{"compound": "BaZrPo₃As₂Pt₂", "space_group": "P4/mmm, no. 123", "system": "As_Pt–Pt_As double antisite, charge: 0", "method": "ML-r2SCAN", "swap energy ΔE_swap for two nearby atoms [eV]": 1.06}
{"compound": "ScCu2Ge2", "space_group": "I4/mmm", "system": "Cu and Ge on each other's sites, charge: 0", "method": "ML-r2SCAN", "swap energy ΔE_swap for two nearby atoms [eV]": 1.38}
{"compound": "LaGaO₃", "space_group": "Pcca, no. 54", "system": "La_Ga–Ga_La double antisite, charge: 0", "method": "ML-r2SCAN", "swap energy ΔE_swap for two nearby atoms [eV]": 3.06}
{"compound": "CsPd₂As₂", "space_group": "C2/m, no. 12", "system": "As_Pd–Pd_As double antisite, charge: 0", "method": "ML-r²SCAN+rVV10", "swap energy ΔE_swap for two nearby atoms [eV]": 1.72}
{"compound": "TbGeO₃Cl", "space_group": "C2/m, no. 12", "system": "Cl_Ge–Ge_Cl double antisite, charge: 0", "method": "ML-r²SCAN+U", "swap energy ΔE_swap for two nearby atoms [eV]": 7.14}
{"compound": "ThTe", "space_group": "P6̄m2, no. 187", "system": "Te_Th–Th_Te double antisite, charge: 0", "method": "ML-r2SCAN", "swap energy ΔE_swap for two nearby atoms [eV]": 4.40}
{"compound": "Cu₂MgSe₂", "space_group": "P2₁, no. 4", "system": "Cu_Mg–Mg_Cu double antisite, charge: 0", "method": "ML-r2SCAN", "swap energy ΔE_swap for two nearby atoms [eV]": 0.44}
{"compound": "Nb₄BeC₂", "space_group": "P3̄m1, no. 164", "system": "Nb_Be–Be_Nb double antisite, charge: 0", "method": "ML-r2SCAN", "swap energy ΔE_swap for two nearby atoms [eV]": 3.89}
{"compound": "Cr2Au3", "space_group": "P-3m1", "system": "Au and Cr on each other's sites, charge: 0", "method": "ML-r2SCAN", "swap energy ΔE_swap for two nearby atoms [eV]": 0.57}
{"compound": "Lu8Hf6O23", "space_group": "P1", "system": "O and Hf on each other's sites, charge: 0", "method": "ML-r2SCAN", "swap energy ΔE_swap for two nearby atoms [eV]": 6.59}
{"compound": "Ti₅CuSb₃", "space_group": "P6₃/mcm, no. 193", "system": "Cu_Sb–Sb_Cu double antisite, charge: 0", "method": "ML-r2SCAN", "swap energy ΔE_swap for two nearby atoms [eV]": 1.60}
{"compound": "CaMg₅P₄", "space_group": "P3̄m1, no. 164", "system": "Ca_Mg–Mg_Ca double antisite, charge: 0", "method": "ML-r²SCAN+rVV10", "swap energy ΔE_swap for two nearby atoms [eV]": 0.86}
{"compound": "CeGa₆Ni₂SbPd", "space_group": "P3̄m1, no. 164", "system": "Sb_Ni–Ni_Sb double antisite, charge: 0", "method": "ML-r2SCAN", "swap energy ΔE_swap for two nearby atoms [eV]": 1.99}
{"compound": "Ca8Ga2Si", "space_group": "C2/m", "system": "Ca and Ga on each other's sites, charge: 0", "method": "ML-r2SCAN", "swap energy ΔE_swap for two nearby atoms [eV]": 2.20}
{"compound": "Cu₂P₃O₁₀", "space_group": "P2₁/m, no. 11", "system": "Cu_O–O_Cu double antisite, charge: 0", "method": "ML-r2SCAN", "swap energy ΔE_swap for two nearby atoms [eV]": 3.24}
{"compound": "Sc4RhSb", "space_group": "P43", "system": "Rh and Sc on each other's sites, charge: 0", "method": "ML-r2SCAN", "swap energy ΔE_swap for two nearby atoms [eV]": 2.55}
{"compound": "Co₅Sn₂B", "space_group": "I4/mcm, no. 140", "system": "B_Sn–Sn_B double antisite, charge: 0", "method": "ML-r2SCAN", "swap energy ΔE_swap for two nearby atoms [eV]": 1.67}
{"compound": "NiZnGe", "space_group": "F-43m", "system": "Ge and Zn on each other's sites, charge: 0", "method": "ML-r2SCAN", "swap energy ΔE_swap for two nearby atoms [eV]": 0.45}
{"compound": "Pd₂ZnAl₂", "space_group": "P4/mbm, no. 127", "system": "Zn_Al–Al_Zn double antisite, charge: 0", "method": "ML-r2SCAN", "swap energy ΔE_swap for two nearby atoms [eV]": 0.37}
{"compound": "Gd3Tc3Sn4", "space_group": "I-43d", "system": "Sn and Gd on each other's sites, charge: 0", "method": "ML-r2SCAN", "swap energy ΔE_swap for two nearby atoms [eV]": 2.13}
{"compound": "CoNi4Pt", "space_group": "P-6", "system": "Ni and Pt on each other's sites, charge: 0", "method": "ML-r2SCAN", "swap energy ΔE_swap for two nearby atoms [eV]": -0.01}
{"compound": "Cu₄S", "space_group": "P4̄2₁c, no. 114", "system": "Cu_S–S_Cu double antisite, charge: 0", "method": "ML-r2SCAN", "swap energy ΔE_swap for two nearby atoms [eV]": 1.91}
{"compound": "Ti₃TaO₈", "space_group": "Immm, no. 71", "system": "Ta_Ti–Ti_Ta double antisite, charge: 0", "method": "ML-r2SCAN", "swap energy ΔE_swap for two nearby atoms [eV]": -0.45}
{"compound": "Y₂Au₄Ga₃Sn", "space_group": "P4̄m2, no. 115", "system": "Sn_Ga–Ga_Sn double antisite, charge: 0", "method": "ML-r2SCAN", "swap energy ΔE_swap for two nearby atoms [eV]": -0.02}
{"compound": "Zr₂Cr₄Si₅", "space_group": "Ibam, no. 72", "system": "Cr_Zr–Zr_Cr double antisite, charge: 0", "method": "ML-r2SCAN", "swap energy ΔE_swap for two nearby atoms [eV]": 1.40}
{"compound": "UHfNb2C4", "space_group": "R3m", "system": "Nb and C on each other's sites, charge: 0", "method": "ML-r2SCAN", "swap energy ΔE_swap for two nearby atoms [eV]": 8.90}
{"compound": "Cu₂TiTe₃", "space_group": "C2/m, no. 12", "system": "Cu_Ti–Ti_Cu double antisite, charge: 0", "method": "ML-r2SCAN", "swap energy ΔE_swap for two nearby atoms [eV]": 1.60}
{"compound": "YSn2", "space_group": "Fddd", "system": "Y and Sn on each other's sites, charge: 0", "method": "ML-r2SCAN", "swap energy ΔE_swap for two nearby atoms [eV]": 2.33}
{"compound": "Ti2Cr3Ge4", "space_group": "Pnma", "system": "Ge and Ti on each other's sites, charge: 0", "method": "ML-r2SCAN", "swap energy ΔE_swap for two nearby atoms [eV]": 2.28}
{"compound": "Y2WO6", "space_group": "P321", "system": "Y and W on each other's sites, charge: 0", "method": "ML-r2SCAN", "swap energy ΔE_swap for two nearby atoms [eV]": 2.86}
{"compound": "orthorhombic RhGe", "system": "Ge_Rh–Rh_Ge double antisite, charge: 0", "method": "ML-r2SCAN", "swap energy ΔE_swap for two nearby atoms [eV]": 3.07}
{"compound": "Ca₂Nb₂BiS₂F₁₃", "space_group": "Pmma, no. 51", "system": "Bi_Ca–Ca_Bi double antisite, charge: 0", "method": "ML-r²SCAN+rVV10", "swap energy ΔE_swap for two nearby atoms [eV]": 0.34}